Calculated results with some random noise added

formula  symmetry  case  method  remark  result
InGaZnO4  P2/m  Si on Ga's site next to a vacancy of In, an ordered alloy  approximate HSE06 hybrid DFT  Si_Ga–v_In(+2) can rearrange into a lower defect; the host may rearrange around Si_Ga–v_In(+2); a lower state of Si_Ga–v_In(+2) may be missing; Si_Ga–v_In can rearrange into a lower defect; the host may rearrange around v_In(0)  E_b (energy released on pairing) for (Si_Ga-V_In)²⁺ from Si_Ga⁺ + V_In⁰ + h⁺ 1.18 eV
rutile GeO2  P42/mnm  F on O's site next to interstitial H  approximate HSE06 hybrid DFT  -  E_b (energy released on pairing) for neutral pair from neutral constituents 0.25 eV
theta-Al₂O₃  No. 12  F_O–V_Al center  approximate HSE06 hybrid DFT  -  E_b (energy released on pairing) for neutral pair from neutral constituents 6.29 eV
monoclinic ordered Hf₀.₅Zr₀.₅O₂  No. 7  V_O–V_O center, an ordered alloy  approximate HSE06 hybrid DFT  -  E_b (energy released on pairing) for (V_O-V_O)²⁺ from V_O⁺ + V_O⁺ 0.1 eV